Surrogate-model predictions

Calculations on C11b TaNi2 (112) on hexagonal MoS2 (0001) with surrogate r2SCAN+rVV10 (remark: this method failed a lab check: work of separation) yield an interfacial work of separation of 1.45 J/m².
Calculations on cubic PbSe (110) on cubic K2O (110) with surrogate r2SCAN+rVV10 yield an interfacial work of separation of 1.23 J/m².
With surrogate r2SCAN+rVV10, we obtain for the FeB-type TiB (101)/Cu (111) interface (remark: this method has passed no lab check, and failed one on pairs that react) an interfacial work of separation of 3.07 J/m².
Calculations on monoclinic Pt3Si (10-1) on pyrite CuS2 (100) with surrogate r2SCAN+rVV10 yield an interfacial work of separation of 1.21 J/m².
With surrogate r2SCAN+rVV10, we obtain for hexagonal YSi2 (11-20) on rhombohedral Ti5Al2C3 (0001) an interfacial work of separation of 3.15 J/m².
Calculations on Ni(111) on OsB2(110) (ruthenium diboride structure) with surrogate r2SCAN+rVV10 (remark: this method has passed no lab check, and failed one on pairs that react) yield an interfacial work of separation of 4.12 J/m².
With surrogate r2SCAN+rVV10, we obtain for orthorhombic Fe3Al2Si4 (010) on tetragonal BaTiO3 (110) (remark: this method failed a lab check: work of separation) an interfacial work of separation of 2.03 J/m².
Calculations on cubic PrH2 (111) on B35 CoSn (0001) with surrogate r2SCAN+rVV10 yield an interfacial work of separation of 2.46 J/m².